Predictions of a model fitted to DFT:

Mg2CdF6 in P42/mnm | ML-hybrid DFT (HSE06) | predicted band gap: 7.01 eV
barium copper tin oxide (BaCu₂Sn₂O₇) in P4₂/mnm | ML-hybrid DFT (HSE06) | predicted band gap: 2.94 eV
Zn₄SeS₃ in P3₁ | ML-hybrid DFT (HSE06) | predicted band gap: 3.08 eV
Na₄Ca₃Ta₄Ni₂Br₇O₁₀ in P-42m | ML-hybrid DFT (HSE06) | predicted band gap: 0.19 eV
GeSi₂Se₆ in Fdd2 | ML-hybrid DFT (HSE06) | predicted band gap: 2.72 eV
Cr₂Ga₃Sb₃Te₁₂ in I-43m | ML-hybrid DFT (HSE06) | predicted band gap: 0.68 eV
Mg3Ta5Ag3O12F10 in Pna21 | ML-hybrid DFT (HSE06) | predicted band gap: 4.42 eV
Rb2Tl4Te2SCl18 in Fm-3m | ML-hybrid DFT (HSE06) | predicted band gap: 2.69 eV
barium manganese antimonide (BaMn₂Sb₂) in I4/mmm | ML-GW (G0W0@r2SCAN) | predicted band gap: 0.68 eV
lead yttrium copper selenide (PbYCuSe₃) in P321 | ML-evGW0 | predicted band gap: 1.89 eV
Ba₈Bi₃AsS₂ in C2 | ML-HSEsol | predicted band gap: 1.28 eV
strontium copper oxide (SrCu₃O₄) in Cmmm | ML-hybrid DFT (HSE06) | predicted band gap: 2.78 eV
Ge₁₅FeO₁₆ in Cm | ML-hybrid DFT (HSE06) | predicted band gap: 2.34 eV
TlCd₃Br₅Cl₄ in R-3m | ML-hybrid DFT (HSE06) | predicted band gap: 2.44 eV
KNaZrF6 in P-31c | ML-G0W0 with spin-orbit coupling | predicted band gap: 11.26 eV
Zr₈Mo₄O₁₆(IO₄)(PO₄)₇ in P1 | ML-hybrid DFT (HSE06) | predicted band gap: 3.25 eV
YHP₄O₁₂ in Pmmm | ML-hybrid DFT (HSE06) | predicted band gap: 7.72 eV
NaAu(IO₃)₄ in P2₁/c | ML-DD-r2SCANH with spin-orbit coupling | predicted band gap: 4.57 eV
lead titanium oxide (PbTi₃O₈) in P-1 | ML-hybrid DFT (HSE06) | predicted band gap: 3.06 eV
HgH₂₁C₃₃I₅N₁₄ in C2/m | ML-HSE06 with spin-orbit coupling | predicted band gap: 2.23 eV
BaLi₈Cd₇As₈O₄₀ in Pnma | ML-hybrid DFT (HSE06) | predicted band gap: 3.69 eV
rubidium potassium sodium arsenide (RbK₃Na₂As₂) in P3m1 | ML-hybrid DFT (HSE06) | predicted band gap: 0.74 eV
cesium sodium gold oxide (CsNa₂AuO₂) in Pnnm | ML-hybrid DFT (HSE06) | predicted band gap: 3.38 eV
DyO(NO₃) in Pcca | ML-hybrid DFT (HSE06) (remark: 4f levels left out) | predicted band gap: 4.73 eV
Bi₃AsP₂IrPt₂ in I4₁/amd | ML-hybrid DFT (HSE06) | predicted band gap: 0.00 eV
CdTlAlGeP4 in I-4 | ML-hybrid DFT (HSE06) | predicted band gap: 1.68 eV
potassium manganese fluoride (KMn₂F₇) in Cmce | ML-hybrid DFT (HSE06) | predicted band gap: 3.40 eV
potassium lithium cerium selenide (K₃LiCe₂Se₆) in C2/m | ML-hybrid DFT (HSE06) | predicted band gap: 2.03 eV
Cs5IO6 in C2/m | ML-hybrid DFT (HSE06) | predicted band gap: 3.27 eV
cobalt aluminum oxide (CoAl₃O₆) in Cm | ML-hybrid DFT (HSE06) | predicted band gap: 3.86 eV
SrPtH₂Cl₈ in P-1 | ML-hybrid DFT (HSE06) | predicted band gap: 3.09 eV
Y₆TeSe₅ in C2/m | ML-hybrid DFT (HSE06) | predicted band gap: 0.00 eV